Approximate values from a learned model for known or invented materials (not simulated directly)

1. junction between In0.5Al0.0625Ga0.4375As and Zn0.0625Mg0.9375Se0.5Te0.5, (110) orientation, at the in-plane lattice constant of InP: ML-HSE06 + SOC (remark: this method failed a lab check) VBO (In0.5Al0.0625Ga0.4375As − Zn0.0625Mg0.9375Se0.5Te0.5) 0.85 eV
2. Y3BO6 in R-3, (21-34) surface, from the bulk band edges: ML-hybrid DFT (HSE06) E_vac − E_VBM 6.20 eV
3. monoclinic NiNb6Mo5 in C2, No. 5: ML-DFT (r2SCAN) room-temperature resistivity 26.5 uOhm cm
4. tetragonal La2Pd2O5 in P42/m, No. 84, substitutional Zr impurity at the La site, under the most favorable growth conditions for the defect: ML-r2SCAN with HSE06 band edges (remark: further charges may be stable) formation energy for E_F in the middle of the band gap 1.65 eV
5. cubic Y2TlHg6Te2 in Fm-3m, No. 225: ML-r2SCAN+rVV10 E_form -0.49 eV atom⁻¹
6. Cs5K3I8 in R-3m: ML-hybrid DFT (HSE06) predicted band gap 4.91 eV
7. Cu2HgGeTe3Se in Cm, La on Hg's site: ML-hybrid DFT (HSE06) (remark: further charges may be stable) donor level (0/+1) above E_v 0.33 eV
8. monolayer GeS contacted by Td-MoTe2: ML-r2SCAN+rVV10 ideal work of separation (unrelaxed) 0.31 J/m²